# Estimates from a network trained on simulations for possibly hypothetical materials (not first-principles results)

Task: estimate the ML-r2SCAN+rVV10 with HSE06 band edges result for F-43m ZnSe(110) deposited on I4/mmm Cs2HgO2(110).
Answer: valence offset (film less substrate) 0.8 eV

Task: estimate the ML-r2SCAN+rVV10 with HSE06 band edges result for R-3m LiCoO2(10-14) on Pnnm RuSb2(010).
Answer: valence offset (film less substrate) -1.4 eV